# A fitted model's guesses (not calculations)

MgMnF6 (R-3) was studied in ML-r2SCAN+U, where its distance to the next conduction band of its spin equals 0.05 eV.
Within ML-r2SCAN+U, Mn3CrAs6Te2O24 (P1) is found to have a distance to the next conduction band of its spin of 0.26 eV.
monoclinic LiPuCl<sub>6</sub> (C2/m) was studied in ML-r2SCAN+rVV10, where its distance to the next conduction band of its spin equals 0.06 eV.
Within ML-r2SCAN+U, rhombohedral Sr<sub>2</sub>MnTeO<sub>6</sub> (R3) is found to have a distance to the next conduction band of its spin of 1.71 eV.
Within ML-r2SCAN+rVV10, monoclinic Rb<sub>2</sub>Cu<sub>2</sub>PaSe<sub>4</sub> (C2/m) is found to have a distance to the next conduction band of its spin of 0.10 eV.
Within ML-DFT-r2SCAN, orthorhombic Na<sub>3</sub>RuO<sub>3</sub> (Cmcm) is found to have a distance to the next conduction band of its spin of 0.01 eV.
orthorhombic Zn<sub>2</sub>CoV<sub>2</sub>O<sub>8</sub> (Cmce) was studied in ML-r2SCAN+U, where its distance to the next conduction band of its spin equals 0.01 eV.
orthorhombic K<sub>2</sub>VCl<sub>3</sub>F (Immm) was studied in ML-r2SCAN+U+rVV10, where its distance to the next conduction band of its spin equals 0.24 eV.
monoclinic Eu<sub>3</sub>Hf<sub>2</sub>Ti<sub>3</sub>SnO<sub>15</sub> (P2<sub>1</sub>) was studied in ML-DFT-r2SCAN, where its distance to the next conduction band of its spin equals 0.02 eV.
cubic K<sub>2</sub>TlMoF<sub>6</sub> (Fm-3m) was studied in ML-r2SCAN+U, where its distance to the next conduction band of its spin equals 0.49 eV.
Mg2CrNb2O8 (P-1) was studied in ML-r2SCAN+U, where its distance to the next conduction band of its spin equals 0.09 eV.
triclinic FeCr<sub>2</sub>V<sub>3</sub>(AsO<sub>4</sub>)<sub>6</sub> (P1) was studied in ML-r2SCAN+U, where its distance to the next conduction band of its spin equals 0.04 eV.
triclinic MnTiSeO<sub>6</sub> (P-1) was studied in ML-r2SCAN+U, where its distance to the next conduction band of its spin equals 0.20 eV.
Within ML-r2SCAN+U, monoclinic Fe<sub>5</sub>Y<sub>4</sub>O<sub>12</sub> (C2/c) is found to have a distance to the next conduction band of its spin of 0.03 eV.
Within ML-r2SCAN+U, monoclinic SrV(AsO<sub>4</sub>)<sub>2</sub> (C2/m) is found to have a distance to the next conduction band of its spin of 0.13 eV.
Within ML-r2SCAN+U, orthorhombic InVO<sub>3</sub> (Pnma) is found to have a distance to the next conduction band of its spin of 0.15 eV.
CuPuCl6 (C2/m) was studied in ML-r2SCAN+rVV10, where its distance to the next conduction band of its spin equals 0.15 eV.
Within ML-DFT-r2SCAN, monoclinic KPu(SiO<sub>3</sub>)<sub>2</sub> (C2/c) is found to have a distance to the next conduction band of its spin of 0.01 eV.
rhombohedral BaSrCu<sub>2</sub>S<sub>3</sub> (R3m) was studied in ML-DFT-r2SCAN, where its distance to the next conduction band of its spin equals 0.25 eV.
monoclinic CdMn<sub>2</sub>SnF<sub>8</sub> (P2/m) was studied in ML-r2SCAN+U+rVV10, where its distance to the next conduction band of its spin equals 0.95 eV.
trigonal ordered Cs<sub>1.5</sub>K<sub>0.5</sub>CuBr<sub>4</sub> (P-3m1) was studied in ML-r2SCAN+U+rVV10, where its distance to the next conduction band of its spin equals 1.26 eV.
Within ML-DFT-r2SCAN, Gd6SeO12 (R-3) is found to have a distance to the next conduction band of its spin of 1.44 eV.
triclinic Ba<sub>5</sub>SnRu<sub>2</sub>F<sub>22</sub> (P-1) was studied in ML-DFT-r2SCAN, where its distance to the next conduction band of its spin equals 0.02 eV.
triclinic K<sub>2</sub>Rb<sub>2</sub>SmNp<sub>3</sub>S<sub>8</sub> (P-1) was studied in ML-r2SCAN+rVV10, where its distance to the next conduction band of its spin equals 0.15 eV.